glassy Fe₆₅B₂₅Lu₁₀ by ML-DFT-r2SCAN (remark: a learned potential made the glass) → density ρ 8.12 g/cc
amorphous Si62Y38 oxynitride with 31% N by ML-r2SCAN+rVV10 (remark: a learned potential made the glass) → density ρ 3.78 g/cc